Rough figures, taken from calculations and perturbed at random

wurtzite AlN, B on the Al site next to Hf on the Al site / approximate HSE06 / transition level above valence band (+1/0) 4.56 eV
monoclinic HfO2, Si on the Hf site next to an O vacancy / approximate HSE06 / energy of the 0/-1 transition above the valence band top 4.45 eV